ML-r2SCAN+rVV10 with HSE06 band edges gives the TaC(100)/single-layer WSi₂N₄ contact (remark: this method failed a lab check) a Schottky barrier Φn of 0.39 eV.
ML-r2SCAN+rVV10 with HSE06 band edges gives the TaC(100)/single-layer SnS contact (remark: this method failed a lab check) a Schottky barrier Φn of 0.54 eV.